Machine-learning estimates, not calculations

an Au(001) coating on ReO$_{3}$(110) (rhenium trioxide type) was studied in surrogate r2SCAN+rVV10 (remark: this method has passed no lab check, and failed one on pairs that react), where its interfacial work of separation equals 0.5 J m-2. a Zn(0001) coating on Si-terminated V$_{3}$Si(111) (A15 type) was studied in surrogate r2SCAN+rVV10 (remark: this method has passed no lab check, and failed one on pairs that react), where its interfacial work of separation equals 2.5 J m-2. LuMg(110)/YPd$_{3}$(110) was studied in surrogate r2SCAN+rVV10, where its interfacial work of separation equals 4 J m-2. SnSb$_{2}$Te$_{4}$(0001)/AlGaN$_{2}$(100) [wurtzite (11-20)] was studied in surrogate r2SCAN+rVV10, where its interfacial work of separation equals 0.5 J m-2. TiC(100)/Ag$_{3}$Sn(001) was studied in surrogate r2SCAN+rVV10, where its interfacial work of separation equals 1.6 J m-2. Within surrogate r2SCAN+rVV10, Al(110)/ZrRh$_{3}$(110) is found to have an interfacial work of separation of 6 J m-2. TiGe$_{2}$(010)/YbPd(111) was studied in surrogate r2SCAN+rVV10, where its interfacial work of separation equals 2.9 J m-2. Pd$_{7}$Se$_{2}$(001)/Ru$_{4}$Si$_{3}$(001) was studied in surrogate r2SCAN+rVV10, where its interfacial work of separation equals 3 J m-2.